Rough figures, taken from calculations and perturbed at random.

Approximate r2SCAN+rVV10 puts the work of separation for HoRh(100) (Pm3̄m) on a C(100) (Fd3̄m) substrate (remark: this method failed a lab check: work of separation) at about 5.8 J/m².
When NbCrN on top of InP(001) (remark: this method failed its lab check) is treated with approximate r2SCAN with HSE06 band edges, the hole barrier is 0.80 eV.
The approximate r²SCAN migration barrier (within the (1 0 0) plane) for Cu diffusing interstitially in monoclinic ZrO₂ (P2₁/c, singly positive) is 1.7 eV.
Approximate r²SCAN upper bound on the migration barrier (in all three dimensions) for vacancy-mediated Nb diffusion on the Sn sublattice in rutile SnO₂ (P4₂/mnm, triply negative): 4.61 eV.
The metastable transition level above valence band (0/-1) for a Zr_Sc center in cubic Sc₂O₃ (Ia3̄), according to approximate HSE06, is about 4.75 eV.
Checked the approximate r²SCAN segregation energy at the deepest site for the Co host with Re solute at T = 450 K and got about -0.7 eV.
Next is Cd₀.₇₅Hg₀.₂₅Se/Cd₀.₅Zn₀.₅Se on GaSb(110), where approximate HSE06 + spin-orbit coupling puts the electron barrier from the first layer into the second at about 0.54 eV.
The approximate r²SCAN number for the metastable transition level above valence band (+1/0) of the Al_Si-N_O complex in zircon-type HfSiO₄ is 0.5 eV.
In approximate HSE06, the binding energy (positive if they attract) (between neutral defects) associated with the F_O-S_O complex in m-HfO₂ (remark: a level of F_O–S_O may be missing) is about 1.2 eV.
Approximate r²SCAN puts the metastable transition level above valence band (+3/+2) for the Si_Ga-V_O complex in monoclinic ZnGaInO₄ (P2/m, an ordered alloy) at 1.85 eV.
As for the Zn_Si-Hᵢ complex in Si, the transition level above valence band (0/-1) with approximate HSE06 comes out at about -0.20 eV.
For reference, the approximate r²SCAN transition level above valence band (-1/-2) for the B_Ge-V_Ge complex in Ge is 0.2 eV.
